Machine-learned estimates follow: all values approximate what the named method would give, and none is a calculation or measurement. Some random noise has been added.

In the ML-estimated DFT-r2SCAN description of aluminum fluoride (10-10) (rhombohedral trifluoride structure) coated with tantalum (110), with 1/2 ML of Cr at the boundary (remark: not checked against measurements), the interfacial work of separation is 0.80 J/m².
The ML-estimated DFT-r2SCAN relaxed separation work (lower of the values for leaving the impurity on the film or on the substrate) for the interface between chromium (110) and titanium nitride (110) (rock salt structure) containing S at a dose of 9.2e14 cm^-2 (remark: not checked against measurements) is 1.6 J/m².
Modelling the C_W substitutional defect paired with a single Pd adatom at nearest-neighbour distance in 1L-WS2 with ML-estimated DFT-HSE06, one finds that the pairing energy (isolated neutral defects minus neutral pair, positive if bound) is 3.4 eV.
The value we adopt for the ML-estimated DFT-HSE06 binding energy (positive if they attract) (between neutral defects) of Zn incorporated on the Si sublattice complexed with the S interstitial in zinc-blende Si₀.₅Ge₀.₅ (an ordered alloy) is about 1.1 eV.
The ML-estimated DFT-HSE06 data give the binding energy (positive if they attract) (between neutral defects) for Ge-site Pt next to Si-site W in zinc blende Si₀.₅Ge₀.₅ (an ordered alloy) as 0.9 eV.
ML-estimated DFT-HSE06 | a substitutional Cl impurity at the O site adjacent to the F interstitial in cubic Y2O3 | binding energy (positive if they attract) (between neutral defects) | 3.8 eV
In this work, the relaxed work of adhesion for the tantalum (110)/strontium fluoride (111) (fluorite structure) interface after the addition of 1.0e15 atoms/cm² of Cr (remark: not checked against measurements) at the ML-estimated DFT-r2SCAN level is 0.9 J/m².
The ML-estimated DFT-HSE06 data give the binding energy Eb (> 0 is attractive) for neutral defects for interstitial Cl complexed with interstitial Na in h-boron nitride (P63/mmc) as about 4.6 eV.
With ML-estimated DFT-HSE06, the binding energy (positive if they attract) (between neutral defects) for a complex of chlorine at an interstitial site and zinc at an interstitial site in 2H-WSe$_{2}$ is about 1.6 eV.
For reference, the ML-estimated DFT-HSE06 complex binding energy for neutral pair from neutral constituents (energy cost of separating the pair) for In on Si's site next to S on Si's site in diamond cubic Si (Fd-3m) is 2.4 eV.
ML-estimated DFT-HSE06 binding energy (positive if they attract) (between neutral defects) for the Al_Ge–Y_Si center in zinc-blende Si0.5Ge0.5 (#216, alloy with ordered site occupancy): 1.2 eV.
With the ML-estimated DFT-r2SCAN functional, the relaxed interfacial work of separation for lead (001) in contact with TaN-terminated tantalum nitride (11-21) (ε-TaN structure) across an interface containing N at 1.00 monolayer coverage (remark: not checked against measurements) works out to about 0.5 J/m².
The association energy (neutral defects, energy released on pairing) that ML-estimated DFT-HSE06 assigns to As on the O site adjacent to Cr in an interstitial position in monoclinic hafnium zirconate (HfZrO4) (Pc, modeled as an ordered alloy) is 4.1 eV.
